Rough figures, taken from calculations and perturbed at random

- zircon, ZrSiO4, nearest-neighbour configuration of Y on the Zr sublattice and a single Al atom replacing Si: approximate HSE06 0/-1 charge-state transition energy above the VBM 0.43 eV
- diamond cubic Si (space group Fd-3m), Al_Si-Au_Si pair: approximate HSE06 transition level for 0/-1 relative to the VBM 0.04 eV